Surrogate-model predictions

ML-predicted r2SCAN run on ZnO (P63mc), migration of interstitial N, wurtzite, charge +3 finished: energy barrier for diffusion (excluding formation) = 1.42 eV
ML-predicted HSE06 run on YOF (R-3m), interstitial Ti atoms in charge state +2, rhombohedral finished: diffusion barrier = 1.81 eV
ML-predicted r2SCAN run on polar orthorhombic HfO2, diffusing Fe interstitials, q = 0 finished: diffusion barrier = 1.78 eV
ML-estimated r2SCAN run on 3C-SiC, vacancy-mediated F_Si (V_Si partner) with charge +1 finished: migration energy = 6.93 eV